Predictions of a model fitted to DFT (not first-principles results):

Crystal, Space group, Functional, Remark, Result
K6 Li9 Nb5 S20, #2, ML-r²SCAN and r²SCAN+rVV10, -, phonon contribution to the static permittivity 3.65
Cu2 O5, #15, ML-DFT (r2SCAN), "probably metallic, and in good metals electrons carry most of the heat", minimum lattice thermal conductivity 1.52 W/(m·K)
Ba1 Ca1 Se6 Sr4, #30, ML-r²SCAN+rVV10, -, heat capacity per unit mass at constant volume and 298 K 0.288 J/g·K
Cu2 Mg1 Ni3 O8, #166, ML-r²SCAN+U, -, maximum local magnetic moment 1.36 μ_B
Ba2 Ca3 Pd4 Sr2 Y3, #31, ML-DFT (r2SCAN), -, SOC-corrected formation energy -0.43 eV atom⁻¹
NaIn3Ag9Hg3Ir2, P-62m, ML-DFT (r2SCAN), -, volume-normalized absorption cross section of a small nanosphere in water (400–700 nm) 19.8 μm²/μm³
La1 O4 Pd3, #223, ML-DFT (r2SCAN), -, average elastic wave velocity vm 2.80 km s⁻¹
As1 Ca3 Cd1 Ge6 In6, #143, ML-DFT (r2SCAN), -, vibrational Helmholtz free energy at 298 K -50 meV per atom
As1 Bi1 Cu2 Rb4, #38, ML-r²SCAN+rVV10, -, cohesive energy of the solid 2.48 eV atom⁻¹
Hg1 Mg3 S4, #115, ML-r²SCAN shifted to the HSE06 gap, -, n(0) 2.16
Mg12Fe6Ag, Im-3, ML-DFT (r2SCAN), -, ρ·λ 22.7 ×10⁻¹⁶ Ω m²
GaAsSe3, C2/m, ML-r²SCAN+rVV10, -, DOS effective mass md* of the conduction band 0.42 mₑ
TlBa2PrCo2O7, P4/mmm, ML-DFT (r2SCAN), -, TD 347 K
"S-Te-Sb-Se glass (25 at.% Te, 6 at.% Sb and 6 at.% Se, balance S)", -, ML-r²SCAN+rVV10, a learned potential made the glass, average coordination number Z 2.2
Ge3 Mn7 O14, #4, ML-r²SCAN+U shifted to the HSE06 gap, -, direct absorption onset at α = 10 μm⁻¹ 2.99 eV
Al2AsO5, C2/c, ML-r²SCAN+U shifted to the HSE06 gap, -, predicted absorption onset relative to the band gap 0.192 eV